Estimates, from a fitted model

# ML-estimated bandgap [electronvolts]; ML-estimated enthalpy of formation [eV/atom]; ML-estimated highest optical phonon frequency [cm⁻¹]
Cd2CuCl2O2, 2.19 -1.22 592
orthorhombic Ag5As(S2Br)2 [Amm2], 1.95 -0.24 378
ZnFeBO4, 2.30 -2.11 1108
Cs3TlSn3BrCl9, 2.59 -1.53 188
CsAlBr3, 4.20 -1.63 381
HoNb0.95Ta0.05O4, 4.86 -3.47 820
FeAg0.9Cu0.1Se2, 0.30 -0.29 257
Ag4ZnSi2S7, 2.84 -0.58 562
Eu2SiS3.3Se0.7, 2.10 -1.83 501
RbYSnS4, 2.53 -1.46 374
As0.16P0.84, 0.19 -0.03 471
Eu0.2Sn0.8O2, 3.41 -2.25 771
MgIn0.8Cr0.2AlTe4, 1.46 -0.64 341
Pb0.49Ge0.51Se, 0.79 -0.41 212
Mg0.8Zn0.2SO4, 7.77 -2.12 1268
Mn0.04Cd1.96NF, 2.41 -0.82 494